Approximate values: calculated results with some random noise added.

Going by approximate r²SCAN with HSE06 band edges, the n-type Schottky barrier for the AlSb (001)–YRh interface (remark: this method failed its lab check) should be 0.62 eV.
Next is ErPt3 on β-Ga2O3(100) (remark: this method failed its lab check; 4f levels left out), where approximate r²SCAN with HSE06 band edges puts the n-type Schottky barrier at about 0.3 eV.
The short answer is that the approximate r²SCAN+rVV10 with HSE06 band edges n-type Schottky barrier for R-3m GeSb2Te4 (0001) with a Fm-3m ZrB12 (100) overlayer (remark: this method failed a lab check: a barrier's change between two metals on one substrate) is -0.1 eV.
Going by approximate r²SCAN with HSE06 band edges, the n-type Schottky barrier for the GaN (10-10)–Sc interface (remark: this method failed its lab check) should be about 0.77 eV.
In this work, the n-type Schottky barrier for the Cd2SeTe (110)–Ti interface (remark: this method failed a lab check: a barrier's change between two contacts on one III–V crystal; this method failed a lab check: a barrier's change between two nitrides or other such compounds on Si or Ge) at the approximate r²SCAN with HSE06 band edges level is -0.1 eV.
Next is C2/m TaAs2(20-1) on P42/mbc PdSe(100) (remark: this method failed a lab check: a barrier's change between two metals on one substrate), where approximate r²SCAN+rVV10 with HSE06 band edges puts the n-type Schottky barrier at 0.05 eV.
Here the n-type Schottky barrier for Fm-3m K2Se (110) with a R-3m Sb (0001) overlayer (remark: this method failed a lab check: a barrier's change between two metals on one substrate) is given by approximate r²SCAN+rVV10 with HSE06 band edges as 1.50 eV.
Turning to I41/amd YSi2(001) on C2/m Gd3BiO3(100) (remark: this method failed a lab check: a barrier's change between two metals on one substrate; 4f levels left out), the approximate r²SCAN+rVV10 with HSE06 band edges n-type Schottky barrier amounts to 1.35 eV.
Question: For an Ir (111) coating on Zr-ended orthorhombic perovskite-type SrZrO3 (101), what is the n-type Schottky barrier in approximate r²SCAN+rVV10 with HSE06 band edges? Answer: about 2.5 eV.
Using approximate r²SCAN+rVV10 with HSE06 band edges, we find that the n-type Schottky barrier for Zr(0001) on BiOCl(001) (matlockite structure) is 0.63 eV.
Entry for Pm-3m ScF3 (100) with a Fm-3m NdSe (100) overlayer (remark: this method failed a lab check: a barrier's change between two metals on one substrate; 4f levels left out): approximate r²SCAN+rVV10 with HSE06 band edges n-type Schottky barrier = 0.49 eV.
At the approximate r²SCAN+rVV10 with HSE06 band edges level, the n-type Schottky barrier for Ru(0001) on SiO2(111) (α-cristobalite structure) is 4.43 eV.
The entry for TiCr2 on ZnO(0001) (remark: this method failed its lab check) records the approximate r²SCAN with HSE06 band edges n-type Schottky barrier as about -0.97 eV.
With the approximate r²SCAN+rVV10 with HSE06 band edges functional, the n-type Schottky barrier for a RuAl (110) coating on zircon-type YVO4 (110) works out to 0.3 eV.
For ReO3 on Si(001) (remark: this method failed its lab check), approximate r²SCAN with HSE06 band edges gives the n-type Schottky barrier as about 0.4 eV.
We report the approximate r²SCAN with HSE06 band edges n-type Schottky barrier for the α-Ga2O3 (11-20)–WIr interface (remark: this method failed its lab check) as 1.21 eV.
For the conduction band offset (Hf0.8Al0.2O1.9 minus SiGe3) of amorphous Hf0.8Al0.2O1.9 on SiGe3 (remark: a learned potential made the glass; this method failed its lab check), approximate r²SCAN with hybrid band edges yields about 2.5 eV.
Checked the approximate r²SCAN with HSE06 band edges n-type Schottky barrier for the SiGe (100)–Ir interface and got 1.11 eV.
